Source of all values: a machine-learned model estimating the named method's output, not calculations or measurements. Some random noise has been added.

Modelling the first-neighbour pair formed by substitutional Sb on the Ge site and the Ag_Si substitutional defect in SiGe, ordered as zinc blende (the real alloy is random) with ML-HSE06, one finds that the binding energy (energy released when two neutral defects form a neutral pair) is 1.49 eV.
With the ML-HSE06 functional, the binding energy (cost of moving the two defects far apart, all species neutral) for a complex of Re occupying one Hf site and Li occupying one Hf site at nearest-neighbour separation in monoclinic HfO2 works out to about 2.4 eV.
For an overlayer of Cd(0001) on V-ended VB2(0001) (aluminium diboride structure) with N at a coverage of 0.57 ML at the buried interface (remark: this method has passed no lab check, and failed one on pairs that react), the impurity-modified work of separation expected from ML-r2SCAN+rVV10 is 0.94 J/m2.
In ML-r2SCAN, the dopant segregation energy (positive if the dopant prefers the semiconductor interior to every interface site) associated with interstitial Ni at the interface between Ni3Ge (Cu3Au type) and Ge(110) (remark: an idealized interface) is -1.7 eV.
With ML-r2SCAN, the relaxed work of separation (impurity left on the energetically preferred surface) for the Nb(110)/NbB(111) (CrB structure) interface after the addition of H at 12.1 atoms per nm² (remark: not checked against measurements) is 3.3 J/m2.
Density functional theory with ML-r2SCAN puts the energy of segregation (dopant at the optimal interface site minus dopant in the semiconductor) for a single Ni interstitial at the Si(111) face beneath a layer of W (remark: an idealized interface) at about -1.6 eV.
Evaluating the relaxed work of separation (cost per unit area of detaching the film, with the impurity on the more favourable face) for Na(110) deposited over 5.6e14 Mg atoms per square centimetre on SrF2(111) (fluorite structure) (remark: this method failed a lab check: a work of adhesion's change between two substrates) with ML-r2SCAN+rVV10 gives 0.52 J/m2.
In ML-r2SCAN, the segregation energy associated with the WNi4/Si(110) interface with one Pt atom in an interstitial position (remark: an idealized interface) is -2.38 eV.
The ML-HSE06 result for the total complex binding energy (summed formation energies of the neutral constituents minus that of the neutral cluster) of a single Sn4V defect in germanium is about 2.5 eV.
We report the ML-r2SCAN+rVV10 separation energy per unit area (after relaxation, impurity kept on the side that minimizes the energy) for Ba(110) bonded to LaB6(111) (calcium hexaboride structure) with 2.0e14 atoms/cm² of C in between (remark: this method has passed no lab check, and failed one on pairs that react) as 1.5 J/m².
This section concerns a substitutional As atom at the GdSi2/Si(110) interface (remark: an idealized interface), whose segregation energy (best interface site versus semiconductor bulk, negative values favour pile-up) in ML-r2SCAN is -1.6 eV.
At the ML-HSE06 level, the defect-defect binding energy for C occupying one Si site next to a single Be atom replacing Si in SiGe, ordered as zinc blende (the real alloy is random) (remark: all defects neutral) is -0.09 eV.
Using ML-HSE06, we find that the pair binding energy for bulk hexagonal BN containing a single Cr interstitial and Au at an interstitial site as nearest neighbours (remark: all defects neutral) is about 2.70 eV.
The sequential binding energy (energy with which the preformed neutral cluster holds one further neutral interstitial) that ML-HSE06 assigns to an interstitial H atom attached to the vacancy-centred NV cluster in Ge is 2.22 eV.
Modelling a pair of adjacent defects in wurtzite ZnO comprising the Hf interstitial and substitutional Se on the O site with ML-HSE06, one finds that the pair binding strength (energy by which the neutral pair lies below its separate neutral constituents) is about -0.4 eV.
